Estimates, from a fitted model

Each compound, then its ML-estimated fundamental band gap [eV]
IrLa2O6Sr is 0.71
Mg1.9Cl0.1Pb is 0.15
hexagonal Al0.7In0.3N (aluminum indium nitride) (P6_3mc) is 3.65
Ca0.68Tb1.32CoO4 is 1.81
CrGeSe0.02Te2.98 is 0.38
K3CsSn3Se8 (potassium cesium tin selenide) is 2.08
Tb1.5Ho0.5O3 (terbium holmium oxide) is 4.64
P2S3 is 3.11
Cs2PtBr0.3Cl5.7 is 2.11
Na2Ta4S4O19 is 4.13
La6Mn2Co4S3O14 is 1.56
Ba3Gd2(AsS4)4 is 2.57
SrHf0.84Zr0.16O3 (strontium hafnium zirconium oxide) is 5.76
O0.64Zn0.36SiN2 is 5.29
AlTlTe2 (C2/c) is 1.30
Mg3Sb0.4Bi1.6 is 0.11